- GaNiS2 (No. 24): ML-DFT-r2SCAN predicted bandgap 0.11 eV
- MgMoO4 (P-1): ML-DFT-r2SCAN high-frequency dielectric constant ε_∞ 3.12